crystal & space group & system & functional & remark & result \\
\hline
Al$_2$Ge$_2$O$_7$ & C2/c & substitutional chromium impurity at the aluminum site & ML-r2SCAN with HSE06 band edges & further charges may be stable & transition level above valence band (+1/0) 2.57 eV \\
P-62m Pd2Si(11-21) on Pmn21 Cu2ZnSiS4(010) & - & - & ML-r2SCAN+rVV10 with HSE06 band edges & this method failed a lab check & electron barrier 1.51 eV \\
Zr$_3$Mo$_4$C$_7$ & P3m1 & (01$\bar{1}$3) slab & ML-DFT (r2SCAN) & - & surface energy 2.61 J/m2 \\
amorphous Zr-B-C (19 at.% B and 9 at.% C, balance Zr) & - & - & ML-DFT (r2SCAN) & a learned potential made the glass & formation energy -0.21 eV/atom \\
P in Ti at 700 K & - & - & ML-DFT (r2SCAN) & - & free energy of segregation to grain boundaries -0.67 eV \\
FeGa$_3$ & P4$_2$/mnm & substitutional beryllium impurity at the gallium site, in the growth that favours it most & ML-r2SCAN with HSE06 band edges & further charges may be stable & formation energy with Fermi level in mid gap 0.79 eV \\
amorphous Sn90Ga10 oxide & - & - & ML-r2SCAN with HSE06's shift & a learned potential made the glass; this method failed a lab check & predicted Tauc gap 2.20 eV \\
Ag$_2$Ge$_4$O$_9$ & C2/m & - & an ML model of an optimally tuned hybrid with spin-orbit coupling & - & predicted band gap 3.52 eV \\